## Rb9Ba2Ag10Sb6P (space group No. 9)
ML-r²SCAN results
bulk modulus B0: 21.3 GPa

## Co6RhIr (space group No. 187)
ML-PBEsol + spin-orbit coupling results
ρ(300 K): 14.6 μΩ-cm